Estimates for ideal, clean interfaces

We ran ML-r²SCAN+rVV10 on hexagonal Sc<sub>5</sub>Ge<sub>3</sub>(10-10)/bcc Nb(110) and found that its work of separation is 3.67 J/m².
When the MoB<sub>2</sub>(01−12)–Ca(111) interface is calculated with ML-r²SCAN+rVV10 (remark: this method has passed no lab check, and failed one on pairs that react), the work of separation is 2.36 J/m².
When trigonal Ti<sub>6</sub>O(10-10)/zircon-type NbBO<sub>4</sub>(110) is calculated with ML-r²SCAN+rVV10 (remark: this method failed a lab check: work of separation), the work of separation is 3.49 J/m².
We ran ML-r²SCAN+rVV10 on C15 HfMo<sub>2</sub>(111)/cubic CdTe(111)B (remark: this method failed a lab check: work of separation) and found that its work of separation is 2.6 J/m².
When cubic V<sub>3</sub>Si(110)/B20 PdGa(110) is calculated with ML-r²SCAN+rVV10, the work of separation is 4.72 J/m².
We ran ML-r²SCAN+rVV10 on hexagonal WC(10-10)/hexagonal Na<sub>3</sub>P(10-10) (remark: this method failed a lab check: work of separation) and found that its work of separation is 0.94 J/m².
When I4/m Hf5Te4(110) on R-3c InF3(01-12) is calculated with ML-r²SCAN+rVV10 (remark: this method failed a lab check: work of separation), the work of separation is 1.08 J/m².
We ran ML-r²SCAN+rVV10 on monoclinic MoO<sub>2</sub>(010)/cubic Mo<sub>3</sub>Si(110) and found that its work of separation is 2.99 J/m².